Calculated results with some random noise added

- 4H-SiC (P63mc), Be on Si's site next to Sc on Si's site: approximate HSE06 (remark: Be_Si–Sc_Si can rearrange into a lower defect) (0/-) defect level above the top of the valence band 0.77 eV
- wurtzite GaN (P63mc), F on N's site next to Si on Ga's site: approximate HSE06 (3+/+) defect level above the top of the valence band 2.16 eV
- quartz (SiO2) (P3_221, No. 154), copper–magnesium complex (Cu_i–Mg_Si): approximate HSE06 (remark: the host may rearrange around Mg_Si–Cu_i(-3); Mg_Si–Cu_i(-3) may not be converged; Mg_Si–Cu_i can rearrange into a lower defect) (-/3-) defect level above the top of the valence band 7.9 eV
- diamond cubic Si, bismuth–bismuth complex (BiSi–BiSi): approximate HSE06 (2+/+) defect level above the top of the valence band 1.3 eV
- alpha-Al2O3 (R-3c, No. 167), germanium–carbon complex (GeAl–CO): approximate HSE06 (remark: C_O–Ge_Al(+5) may not be converged; C_O–Ge_Al(+4) may not be converged; the host may rearrange around C_O–Ge_Al(+4)) (5+/4+) defect level above the top of the valence band 1.27 eV
- wurtzite AlN, magnesium–magnesium complex (MgAl–MgAl): approximate HSE06 (+/0) defect level above the top of the valence band 0.3 eV
- C (Fd-3m, No. 227), nitrogen–germanium complex (NC–GeC): approximate HSE06 (0/-) defect level above the top of the valence band 4.02 eV
- monoclinic Ga2O3, gallium–zinc complex (Ga_i–Zn_Ga): approximate HSE06 (remark: at or just beyond a band edge in HSE06) (2+/0) defect level above the top of the valence band 4.29 eV
- HfSiO4 (I41/amd), N on O's site next to a vacancy of O: approximate HSE06 (3+/2+) defect level above the top of the valence band 1.28 eV
- zinc-blende ZnS (F-43m), vacancy of Zn next to a vacancy of Zn: approximate HSE06 (remark: v_Zn–v_Zn(+1) can rearrange into a lower defect; the host may rearrange around v_Zn–v_Zn(+1); v_Zn–v_Zn(0) can rearrange into a lower defect; v_Zn–v_Zn can rearrange into a lower defect) (+/0) defect level above the top of the valence band -0.33 eV
- BN (F-43m, No. 216), vacancy–carbon complex (VB–CN): approximate HSE06 (remark: C_N–v_B(+1) can rearrange into a lower defect; C_N–v_B can rearrange into a lower defect) (+/0) defect level above the top of the valence band -0.04 eV
- zinc-blende SiGe (F-43m), vacancy of Ge next to interstitial O, an ordered alloy: approximate HSE06 (remark: the host may rearrange around v_Ge–O_i(-1); v_Ge–O_i(-2) can rearrange into a lower defect; the host may rearrange around v_Ge–O_i(-2); v_Ge–O_i can rearrange into a lower defect) (-/2-) defect level above the top of the valence band 0.67 eV
- HfO2 (Pca2_1, No. 29), tantalum–carbon complex (TaHf–CO): approximate HSE06 (-/3-) defect level above the top of the valence band 5.5 eV
- CaF2 (Fm-3m, No. 225), hydrogen–lanthanum complex (H_i–La_Ca): approximate HSE06 (remark: the host may rearrange around La_Ca–H_i(-1); the host may rearrange around La_Ca–H_i(-2)) (-/2-) defect level above the top of the valence band 9.49 eV
- rhombohedral LaAlO3 (R-3c), Hf on Al's site next to N on O's site: approximate HSE06 (remark: Hf_Al–N_O(+4) has rearranged away from the named sites; Hf_Al–N_O(+4) may not be converged) (4+/2+) defect level above the top of the valence band 0.63 eV
- rutile SnO2 (P4_2/mnm, No. 136), zinc–gallium complex (ZnSn–GaSn): approximate HSE06 (remark: the host may rearrange around Ga_Sn–Zn_Sn(-1)) (-/2-) defect level above the top of the valence band 1.75 eV